Machine-learning estimates for possibly hypothetical materials (not calculations).

Calculations on Na6BaHf2Ti6O20 [R-3] with ML-HSE06, on the structure from r2SCAN+U yield an electronic permittivity of 3.9.
Calculations on the (110) face of ZnBeSe2 [Pmn21] with ML-DFT (r2SCAN) yield a surface energy of 0.4 J/m².
Calculations on Y6BiAs2Te3 [C2/m] with ML-r2SCAN+rVV10 yield a shear modulus of 43 GPa.
With ML-hybrid DFT (HSE06), we obtain for K6ZrPt2S45 [P21] an electronic permittivity of 4.3.
With ML-DFT (r2SCAN), we obtain for the (010) face of SrPtGa4 [Cmcm] a work function of 4.0 eV.
With ML-DFT (r2SCAN), we obtain for Co3OsSi4 [R-3m] a resistivity at 300 K of 9 μΩ cm.
With ML-DFT (r2SCAN), we obtain for Ti2Mo2N3 [R-3m] a predicted band gap of 0.0 eV.
Calculations on a neutral vacant Ni site in FeSiNi8W [Fm-3m] (Ni-rich limit) with ML-DFT (r2SCAN) yield a formation energy of 1.3 eV.
With ML-r2SCAN+rVV10 with HSE06 band edges, we obtain for Sn(100) on Ta3N5(110) (pseudobrookite structure) an electron barrier of 0.2 eV.
With ML-r2SCAN+rVV10 with HSE06 band edges, we obtain for Fe(110) on BN(0001) (layered boron nitride structure) an electron barrier of 2.7 eV.
With ML-hybrid DFT (HSE06), we obtain for NiPdF4 [P-421m] a predicted band gap of 3.6 eV.
Calculations on the (11-22) face of YTmCr2Ni2Ir6 [P3m1] with ML-DFT (r2SCAN) yield a work function of 4.2 eV.
With ML-HSE06 with spin–orbit coupling, we obtain for the In0.0625Al0.5625Ga0.375As/InxAl1−xP (x = 0.625) interface, coherently strained to (110)-oriented Al0.75Ga0.25As (remark: this method failed a lab check) a hole barrier from the first layer into the second of 0.3 eV.
Calculations on Zn3RhAs4 [P-1] with ML-DFT (r2SCAN) yield a bulk modulus of 82 GPa.
With ML-HSE06 with spin–orbit coupling, we obtain for the In0.4375Al0.1875Ga0.375As/AlAs1−xSbx (x = 0.875) interface, coherently strained to (110)-oriented InP (remark: this method failed a lab check) an electron barrier from the first layer into the second of 0.6 eV.
With ML-DFT (r2SCAN), we obtain for VCoSi on AlGaN2(0001) an interface energy of 2.3 J/m².